Task: estimate the ML-r²SCAN+rVV10 result for a film of BaF2 (110) [Fm-3m] on BeTe (110) [F-43m] (remark: this method failed a lab check).
Answer: work of separation 0.64 J/m²

Task: estimate the ML-r²SCAN+rVV10 result for a film of ScAs (100) [Fm-3m] on CaWO4 (001) [I4_1/a] (remark: this method failed a lab check).
Answer: work of separation 0.83 J/m²

Q: What does ML-r²SCAN+rVV10 give for a film of AgCl (100) [Fm-3m] on Cu2CdGeS4 (010) [Pmn2_1] (remark: this method failed a lab check)?
A: The work of separation is 0.60 J/m².

Q: What does ML-r²SCAN+rVV10 give for a film of Ag (111) [Fm-3m] on AuZn (100) [Pm-3m] (remark: this method failed a lab check)?
A: The work of separation is 2.22 J/m².

Q: What does ML-r²SCAN+rVV10 give for a film of LaB6 (111) [Pm-3m] on ThO2 (111) [Fm-3m] (remark: this method failed a lab check)?
A: The work of separation is 0.94 J/m².

Q: What does ML-r²SCAN+rVV10 give for a film of HfB2 (10-11) [P6/mmm] on Ru2Si (010) [Pnma] (remark: this method failed a lab check)?
A: The work of separation is 4.16 J/m².

Q: What does ML-r²SCAN+rVV10 give for a film of Mo3Ge (111) [Pm-3n] on Te3SeO8 (001) [P-1] (remark: this method failed a lab check)?
A: The work of separation is 2.59 J/m².

Q: What does ML-r²SCAN+rVV10 give for a film of RhTe (10-11) [P6_3/mmc] on TbHg (110) [Pm-3m] (remark: this method failed a lab check)?
A: The work of separation is 2.33 J/m².

Q: What does ML-r²SCAN+rVV10 give for a film of Rb2PtS2 (001) [Immm] on HfO2 (110) [Fm-3m], lattice match 2 (remark: this method failed a lab check)?
A: The work of separation is 0.53 J/m².

Q: What does ML-r²SCAN+rVV10 give for a film of TiRu (110) [Pm-3m] on ZrSe2 (0001) [P-3m1] (remark: this method failed a lab check)?
A: The work of separation is 1.70 J/m².

Task: estimate the ML-r²SCAN+rVV10 result for a film of ZnCN2 (110) [I-42d] on MoSe2 (0001) [P6_3/mmc] (remark: this method failed a lab check).
Answer: work of separation 0.26 J/m²

Q: What does ML-r²SCAN+rVV10 give for a film of MgS (100) [Fm-3m] on SnF4 (001) [I4/mmm] (remark: this method failed a lab check)?
A: The work of separation is 0.41 J/m².